Surrogate-model predictions for materials that may not exist (not simulated directly).

Within ML-r²SCAN+rVV10, non-crystalline Si0.63Y0.24Al0.13O0.726N0.726 (remark: a learned potential made the glass) is found to have a density of 3.54 g/cm^3.

Within ML-r²SCAN+rVV10, amorphous Sn24Te76 (remark: a learned potential made the glass) is found to have a density of 5.95 g/cm^3.